Throughout this document, values are a machine-learned model's estimates of what the named functional would produce, not calculations or measurements. Some random noise has been added.

Checked the estimated r2SCAN energy of segregation (dopant at the optimal interface site minus dopant in the semiconductor) for the Sn_Ge substitutional defect at the Ge (001) face beneath a layer of NiSi (remark: an idealized interface) and got -0.17 eV.
With the estimated r2SCAN functional, the interfacial segregation energy (energy at the preferred interface site, taking the semiconductor interior as zero) for selenium substituting for Si at the buried interface of Ir$_{2}$Si-covered SiGe (110) (remark: an idealized interface) works out to -1.5 eV.
Here the dopant segregation energy for interstitial molybdenum at the interface that SiGe (001) forms with Ni$_{2}$Si (Co2Si type) (remark: an idealized interface) is given by estimated r2SCAN as -2.0 eV.
For reference, the estimated r2SCAN segregation energy (minimum dopant energy over interface sites minus its energy within the semiconductor) for the F_i defect at the plane of contact between a-Tm$_{0.7}$Al$_{0.3}$O$_{0.91}$N$_{0.39}$ and SiGe$_{3}$ (001) (remark: an idealized interface; a learned potential made the glass) is -1.57 eV.
Estimated r2SCAN puts the segregation energy (negative when the best interface site is more stable than a site inside the semiconductor) for one boron atom in an interstitial position placed at the Cr-on-Si (001) interface (remark: an idealized interface) at -3.3 eV.
Evaluating the segregation energy (best interface site versus semiconductor bulk, negative values favour pile-up) for interstitial titanium placed at the PtZn-on-Si (001) interface (remark: an idealized interface) with estimated r2SCAN gives -1.58 eV.
Evaluating the interfacial segregation energy (energy at the preferred interface site, taking the semiconductor interior as zero) for MoAl$_{5}$ (relaxed from COD 1522874) on Si (111) with an extra chromium atom between lattice sites at the interface (remark: an idealized interface) with estimated r2SCAN gives -2.3 eV.
For the Ti$_{3}$Sb (relaxed from COD 1531827)/Si (001) heterointerface hosting an extra platinum atom between lattice sites (remark: an idealized interface), the estimated r2SCAN bulk-to-interface transfer energy (dopant energy at the best interface site minus that in the semiconductor) is -2.78 eV.
